Predictions of a model fitted to DFT for possibly hypothetical materials (not simulated directly):

a Ca0.5Sr0.5SnO3/SrTiO3 heterostructure, pseudomorphic on Ba0.5Pb0.5TiO3(001) was studied in an ML model of a dielectric-dependent hybrid + SOC (remark: this method failed a lab check), where its band offset CBM(SrTiO3) − CBM(Sr0.5Ca0.5SnO3) equals -0.32 eV. Within ML-HSE06 + SOC, a ZnO/Mg0.375Cd0.0625Zn0.5625O heterostructure, pseudomorphic on Mg0.375Zn0.625O(0001) (remark: this method failed a lab check) is found to have a band offset CBM(Mg0.375Cd0.0625Zn0.5625O) − CBM(ZnO) of 0.32 eV. RhLaSr3O6 (R-3c, rhombohedral) was studied in ML-HSE, where its estimated band gap E_g equals 3.82 eV. Cu2AgAsS4 (I-42m, tetragonal) (at 300 K) was studied in ML-r²SCAN, where its lattice contribution to thermal conductivity in the isotopically pure limit equals 1.20 W/mK. Within ML-r2SCAN+rVV10, monolayer SnSe on NiSi2(110) is found to have an unrelaxed work of separation W_sep of 0.68 J m-2. VNb7Ti32Ta32 (P41, tetragonal) was studied in ML-r²SCAN, where its shear modulus G equals 48.5 GPa. Within ML-r2SCAN+rVV10 with HSE06 band edges, an As self-interstitial in HgK4As2 (R-3m, rhombohedral) (in the growth that favours it most) (remark: further charges may be stable) is found to have a midgap formation energy of 1.08 eV. Within ML-r2SCAN+rVV10 with HSE06 band edges, K (110) on top of cubic perovskite-type KMgF3 (110) is found to have an n-type barrier height of 1.70 eV. Within ML-HSE, substitutional S on the N site in Hf3N4 (I-43d, cubic) (remark: further charges may be stable) is found to have a (0/+1) level relative to the valence band maximum of 1.95 eV. The (110) surface of RbVO3 (Pbcn) was studied in ML-r²SCAN, where its ionization energy equals 6.63 eV. LaYWO7 (P63mc) was studied in ML-HSE, where its estimated band gap E_g equals 4.10 eV. a-Se79Sb15Ge6 was studied in ML-r2SCAN+D3 (remark: a learned potential made the glass), where its form. energy equals -0.04 eV per atom. Within ML-r²SCAN, amorphous Hf66Zr14Al12Ta8 oxide (remark: a learned potential made the glass) is found to have a static dielectric constant of 18.8. Substitutional Pb on the Cd site in ZnCdS2 (Pmc21, orthorhombic) (in the growth that favours it most) was studied in ML-r2SCAN with HSE06 band edges (remark: further charges may be stable), where its midgap formation energy equals 0.69 eV. CuZn(110) on BaF2(110) (fluorite structure) was studied in ML-r2SCAN+rVV10 with HSE06 band edges, where its n-type barrier height equals 3.69 eV. Ni10Co5Ga6Mn6 (C2/m, monoclinic) was studied in ML-r²SCAN, where its E_f equals -0.28 eV per atom. Within ML-r²SCAN, a dilute V impurity in Ir (Fm-3m, cubic) is found to have a heat of solution ΔH_sol from the pure element of -2.01 eV. Within ML-r²SCAN, Pt3Cu2Au (P-3m1) is found to have an E_f of -0.11 eV per atom. the (021) Zn2Cd2TeS3 surface (C2, monoclinic) was studied in ML-r2SCAN+rVV10, where its specific surface energy equals 0.55 J m-2. Mg3ScZn2Sb6Rh4 (R3, rhombohedral) was studied in ML-r²SCAN, where its E_f equals -0.57 eV per atom. Within ML-r2SCAN+rVV10, the (110) ZnAg2SiSe4 surface (I222, orthorhombic) (from the bulk band edges) is found to have an ionization energy of 5.42 eV. The (150) surface of In2Bi (Immm) was studied in ML-r²SCAN, where its H adsorption energy (r2SCAN) equals 0.51 eV. a-C41Si59 (2.406 g/cc) was studied in ML-r2SCAN+rVV10 (remark: a learned potential made the glass), where its elastic modulus (E) equals 178 GPa. amorphous Si85Y13Al2 oxynitride with 36% N was studied in ML-r²SCAN (remark: a learned potential made the glass), where its form. energy equals -2.26 eV per atom.